Estimates, from a fitted model

Columns: ML-estimated bandgap [eV]; ML-estimated atomic volume Ω [Å³]
EuSe6Ta2 | 0.77 24.8
Te0.39Se0.61 | 1.14 28.6
Tl2Cu2Sn0.99Ge0.01S4 | 1.44 22.7
Li0.8Na0.2InTe2 | 1.63 32.5
Fe2ScNbO7 | 1.85 11.22
Ba4Te3Se9Cl2 | 1.73 31.0
La0.59P1.41Se2.73S0.27 | 1.81 25.4
KEuGeSe4 | 1.39 28.8
Al0.7In0.3As | 2.02 24.0
YF2.4Cl0.6 (Pnma, #62) | 7.99 14.24
Os0.9Cd0.1BiS (P21/c, #14) | 0.40 20.6
Sb2Se1.04S1.96 (Pnma) | 1.37 25.3
H3CoAgClO3 (P21/m, #11) | 3.10 11.66
BiInNa2Te4 | 0.80 31.7
ErAgO2 (P21/c, #14) | 3.53 15.84
Al2Ag2Bi2Cl8O3 | 2.93 23.4
Cu0.3Ag0.7CN | 3.83 17.84
Ba2Li0.3Na0.7ReO6 | 2.58 13.98
Ta0.0672Sb0.7728Ir0.9Se | 0.97 19.45
Sr3Dy2P4S16 | 3.14 23.6
In2S2.25Se0.75 | 1.99 24.9
K6MgGa12I2O21 | 4.31 16.86
VCu2BiO6 | 1.89 12.71
K0.8Cs0.2Cl | 8.14 33.1
KGa0.8Al0.2S2 | 3.56 25.1
K2Co(SeO3)2 | 3.58 15.32
CaFe3GeBi3O12 | 2.30 13.13
LiTaV1.5P0.5O8 | 2.77 12.86
BaAl0.4Cr0.6O2 | 1.72 15.54
Sr3Ga2Sb4 | 0.56 31.4
Cs3Ta2AsSe11 | 1.48 31.2
Cl3FeO9 | 3.00 14.56